compound, space group, theory, remark, highest optical phonon frequency at Γ [cm-1]
Sb8H3O8F21, P21/c, ML-r2SCAN+rVV10, without LO-TO splitting, 3405
Sr4Ti3As6N6, I41/acd, ML-DFT-r2SCAN, without LO-TO splitting, 1000
MnPb2O4, P42/mbc, ML-DFT-PBEsol, without LO-TO splitting, 609
Mg2GaVO5, Ima2, ML-r2SCAN+U, without LO-TO splitting, 726
Ca2Sc5O9, C2/m, ML-DFT-r2SCAN, without LO-TO splitting, 633
Fe3Co, P4/mmm, ML-DFT-r2SCAN, without LO-TO splitting, 317
RbPaGeO5, C2/c, ML-DFT-r2SCAN, without LO-TO splitting, 867
La4Hf3O12, R-3, ML-DFT-r2SCAN, without LO-TO splitting, 721
Ba2AuAs, R3m, ML-DFT-r2SCAN, without LO-TO splitting, 127
Al2Po4O11, P21/c, ML-r2SCANh, without LO-TO splitting, 817
Ga7Si8Sb7Te9, R3, ML-DFT-r2SCAN, without LO-TO splitting, 412
BiNiSc3O7, Aem2, ML-r2SCAN+U, without LO-TO splitting, 687